Estimated by a model fitted to DFT

compound	symmetry	system	method	result
monoclinic HfO2	-	S_O-Na_i complex	surrogate HSE06	defect-pair binding energy for S_O(0) + Na_i(+1) → S_O–Na_i(+1) 0.14 eV
cubic diamond (C)	-	complex of an Ag atom occupying a C site and Si substituting for C	ML-predicted HSE06	binding energy (positive if they attract) (Fermi level at the valence band's top) 1.37 eV
α-Al2O3	R-3c	single Br atom replacing O and one Nb atom in place of a host Al atom side by side	ML-estimated HSE06	binding energy when E_F lies at the valence band's top -0.91 eV
4H-SiC	P63mc	nearest-neighbor pair of Sr on the C site and a Cl atom occupying a C site	surrogate HSE06	charge-conserving binding energy for Cl_C(+3) + Sr_C(+1) → Cl_C–Sr_C(+4) -0.11 eV
Hf0.5Zr0.5O2 in hafnia's polar orthorhombic form, with Hf and Zr in alternate (001) planes	-	I on O's site next to Sc on Zr's site	estimated HSE06	defect-pair binding energy for I_O(+3) + Sc_Zr(-1) → I_O–Sc_Zr(+2) 1.19 eV
bixbyite In2O3	-	Ti on In's site next to Y on In's site	ML-predicted HSE06	binding energy for Ti_In(+1) + Y_In(0) → Ti_In–Y_In(+1) 0.1 eV
bulk 2H-WSe2	-	substitutional Hf on the W sublattice paired with Nb in place of one W atom	ML-predicted HSE06	energy lowering upon pairing, Hf_W(-2) + Nb_W(-1) → Hf_W–Nb_W(-3) -0.99 eV
wurtzite GaN	-	substitutional S on the N sublattice beside Ba replacing a Ga atom	surrogate HSE06	pair binding energy (Ba_Ga(-1) + S_N(+1) → Ba_Ga–S_N(0)) 0.52 eV
silicon	-	Ag-on-Si substitution with S substituting for Si as its nearest neighbour	estimated HSE06	binding energy (positive if they attract) (between neutral defects) 2.43 eV
wurtzite AlN	-	substitutional Mn on the Al sublattice beside Ge at an Al site	estimated HSE06	pair binding energy (Ge_Al(+1) + Mn_Al(0) → Ge_Al–Mn_Al(+1)) 0.06 eV
monoclinic ZrO2	P21/c	Ag on the Zr site next to Ti at a Zr site	estimated HSE06	binding energy (Fermi level at the host's own trapped hole's level) 0.12 eV
InGaZnO4	P2/m	Ca at a site normally held by Ga as a nearest neighbour of Hf substituting for In, an ordered alloy	estimated HSE06	binding energy (positive if they attract) (Ca_Ga(-1) + Hf_In(+1) → Ca_Ga–Hf_In(0)) 0.44 eV
SiGe, ordered as zinc blende (the real alloy is random)	-	single Bi atom replacing Si in the first coordination shell of the S-on-Ge substitution	surrogate HSE06	neutral complex dissociation energy 1.46 eV
B1 MgO	-	N at a site normally held by O immediately neighbouring substitutional P on the O site	ML-predicted HSE06	reaction energy gain for N_O(0) + P_O(0) → N_O–P_O(0) 1.45 eV
β-Si3N4	P63/m	K_Si-Ti_Si pair	ML-estimated HSE06	binding energy for E_F pinned at the conduction band's bottom -1.56 eV
β-Ga2O3	-	silicon in place of one gallium atom paired with a fluorine interstitial	ML-predicted HSE06	binding energy associated with Si_Ga(+1) + F_i(0) → Si_Ga–F_i(+1) -0.04 eV
orthorhombic Si2N2O	-	Nb on Si's site next to interstitial Fe	estimated HSE06	neutral binding energy 0.9 eV
hexagonal La2O3	P-3m1	Al-on-La substitution adjacent to Nb substituting for La	surrogate HSE06	binding energy of the +1 complex 0.29 eV
rhombohedral LaAlO3	-	Hf substituting for Al in the first coordination shell of the Be-on-Al substitution	ML-predicted HSE06	energy lowering upon pairing, Be_Al(+1) + Hf_Al(+1) → Be_Al–Hf_Al(+2) 0.15 eV
zinc-blende GaAs	-	Sr-on-Ga substitution and Sn occupying one Ga site side by side	ML-predicted HSE06	Fermi-level-dependent binding energy at the valence band's top 0.14 eV
α-quartz SiO2	-	complex of an interstitial Na atom and an extra N atom between lattice sites at nearest-neighbour separation	surrogate HSE06	energy gain upon N_i(-1) + Na_i(-1) → N_i–Na_i(-2) 0.19 eV
fluorite CaF2	-	W substituting for Ca and a single Ga atom replacing Ca on neighbouring sites	ML-HSE06	binding energy (attraction positive) for Ga_Ca(0) + W_Ca(0) → Ga_Ca–W_Ca(0) 1.23 eV
bulk 2H-MoS2	-	1NN complex of a vacant S site with Ag at a site normally held by Mo	ML-HSE06	fixed-charge binding energy (q = -1) 1.6 eV
wurtzite BeO	-	substitutional C on the O sublattice paired with a F atom occupying an O site	ML-HSE06	binding energy for C_O(+3) + F_O(+1) → C_O–F_O(+4) -1.49 eV